Machine-learning estimates, not calculations

| Formula | Space group | System | Method | Remark | Result |
|---|---|---|---|---|---|
| monoclinic HfO2 | P21/c | nearest-neighbour configuration of Sr at a site normally held by Hf and substitutional I on the O site | ML-estimated HSE06 | - | binding energy for E_F pinned at mid-gap 1.22 eV |
| bixbyite In2O3 | Ia-3 | one K atom in place of a host In atom and one Ti atom in place of a host In atom side by side | ML-HSE06 | - | reaction energy gain for K_In(-2) + Ti_In(+1) → K_In–Ti_In(-1) 1.09 eV |
| zinc-blende InP | F-43m | S on P's site next to interstitial vanadium (V, which isn't a vacancy) | surrogate HSE06 | - | binding energy of the complex for S_P^• + vanadium_i^• -> (S_P-vanadium_i)^•• (energy released on pairing) -0.25 eV |
| monoclinic ZrO2 | P21/c | C on O's site next to W on Zr's site | estimated HSE06 | shallow levels aren't counted | +8/+6 ionization level above the VBM 1.77 eV |
| wurtzite AlN | - | N vacancy beside Fe substituting for Al | ML-estimated HSE06 | - | binding energy of the complex formed via Fe_Al(-1) + v_N(0) → Fe_Al–v_N(-1) 1.79 eV |
| rutile TiO2 | - | Mg on the Ti site next to Sr substituting for Ti | estimated HSE06 | shallow levels aren't counted | E(-2/-4) − E_VBM 0.98 eV |
| cubic GaSb | - | F_Sb substitution next to Ti in place of one Ga atom | ML-predicted HSE06 | - | neutral-state association energy 0.92 eV |
| bulk 2H-WSe2 | - | Zr substituting for W directly beside one Mg atom in place of a host W atom | estimated HSE06 | - | binding energy associated with Mg_W(-1) + Zr_W(-1) → Mg_W–Zr_W(-2) 0.44 eV |
| silicon | - | Te substituting for Si next to interstitial Fe | surrogate HSE06 | shallow levels aren't counted | +2/+1 level, VBM-referenced 0.56 eV |
| zircon-type HfSiO4 | - | Co_i defect adjacent to the Mg_Si substitutional defect | estimated HSE06 | - | binding energy (attraction positive) for Mg_Si(-2) + Co_i(+2) → Mg_Si–Co_i(0) 2.4 eV |
| α-quartz SiO2 | - | nearest-neighbour configuration of a single Lu atom replacing Si and the S-on-O substitution | ML-estimated HSE06 | - | fixed-charge binding energy (q = +4) 4.56 eV |
| diamond-cubic Ge | Fd-3m | one N atom in place of a host Ge atom with a single Zn atom replacing Ge as its nearest neighbour | surrogate HSE06 | - | binding energy (Fermi level at mid-gap) 1.34 eV |
| sapphire (Al2O3) | - | Sr in place of one Al atom beside Fe at an Al site | surrogate HSE06 | shallow levels aren't counted | -2/-3 ionization level above the VBM 7.86 eV |
| HfZrO4 | Pc | complex of substitutional Cd on the Hf sublattice and a La atom occupying a Zr site, an ordered alloy | surrogate HSE06 | shallow levels aren't counted | position of the +1/0 level above the VBM 0.65 eV |
| β-Si3N4 | - | lanthanum substituting for silicon next to substitutional phosphorus on the silicon sublattice | estimated HSE06 | - | E_B (neutral) 4.6 eV |
| rutile GeO2 | - | nearest-neighbour pair of one Zn atom in place of a host Ge atom and the Ga-on-Ge substitution | surrogate HSE06 | - | energy lowering upon pairing, Ga_Ge(-1) + Zn_Ge(+1) → Ga_Ge–Zn_Ge(0) 0.67 eV |
| bixbyite Y2O3 | - | Mg-on-Y substitution and F occupying one O site side by side | ML-predicted HSE06 | shallow levels aren't counted | 0/-2 level, VBM-referenced 5.45 eV |
| diamond | - | Cl interstitial beside interstitial Cl | ML-estimated HSE06 | - | binding energy (positive if they attract) (Cl_i(-1) + Cl_i(-1) → Cl_i–Cl_i(-2)) 1.25 eV |
| 4H-SiC | - | Sr substituting for Si and a single As atom replacing Si on neighbouring sites | estimated HSE06 | shallow levels aren't counted | ε(+2/+1) − E_V 0.15 eV |
| rock-salt MgO | - | Li at a Mg site paired with an extra, interstitial N atom | ML-predicted HSE06 | shallow levels aren't counted | -1/-2 level relative to the VBM 3.79 eV |
| SiGe, ordered as zinc blende (the real alloy is random) | - | complex of an As_Si substitution and a sodium atom at an interstitial site | ML-predicted HSE06 | shallow levels aren't counted | +2/0 ionization level above the VBM 0.85 eV |
| monoclinic Ga2O3 | - | Ag on Ga's site next to Be on Ga's site | ML-estimated HSE06 | - | binding energy (attraction positive) for Ag_Ga(0) + Be_Ga(-1) → Ag_Ga–Be_Ga(-1) 0.55 eV |
| ZnTe | F-43m | Fe_i-Fe_i complex | ML-predicted HSE06 | shallow levels aren't counted | ε(+1/0) − E_V 0.95 eV |
| InGaAs2 | P-4m2 | interstitial Zn diffusion, ordered zinc-blende, charge 0 | surrogate r2SCAN | - | hopping barrier for long-range diffusion 0.61 eV |